Estimates, from a fitted model

# ML-estimated band gap E_g [eV]; ML-estimated shear modulus μ [GPa]; ML-estimated enthalpy of formation [eV atom⁻¹]; ML-estimated bulk modulus [GPa]; ML-estimated room-temperature thermal conductivity [W/(m K)]
Sr2CrReS6 | 0.72 31.9 -1.35 63 1.33
Ba3Ca12Lu2S18 | 3.61 36.7 -2.42 59 2.64
CuGa0.93In0.07S2 | 2.37 35.7 -0.73 90 4.69
SrBrI | 5.54 11.6 -2.24 25 0.74
Co6La5S7O4 | 0.78 41.7 -1.93 90 1.93
SrIr4In2Ge3.25Si0.75 | 0.27 65 -0.55 150 2.64
Ca3CdO13Rh2Si3 | 2.65 65 -2.61 140 2.50
BiAs3Ba3O12 | 3.57 29.5 -2.22 64 1.28
BaZnSnSe4 | 2.28 16.2 -1.13 29 0.85
Ca2ZnTeO6 | 4.27 64 -2.37 150 2.60
Ba2.97In0.03Dy4O9 | 5.00 55 -3.55 110 1.55
MgSnRb2Se4 | 2.32 10.7 -1.14 19 0.83
Na4CdSn2Se6 (C2) | 1.93 13.2 -0.89 27 0.61
SmNaTe2O6 | 3.71 24.7 -2.02 46 1.18
N0.01C0.99 | 4.60 435 -0.02 380 1130
Co2Te2.4Ir0.6O8 | 2.93 36.2 -1.19 63 1.73